Within ML-r2SCAN+rVV10, Na$_{2}$Re$_{3}$S$_{6}$ (space group C2/c, #15) is found to have a mean linear CTE at 300 K of 13.3 ppm/°C. Within ML-RPBE, the (0001) surface of CaZrPt2Li2 (space group P63/mmc) is found to have a RPBE ΔE$_{ads}$(*H) of -0.43 eV.